NaPrO2 (P2_1/c), Pr(Na); ML-HSE06 (remark: further charges may be stable; 4f levels left out); donor level (0/+) above E_v 4.49 eV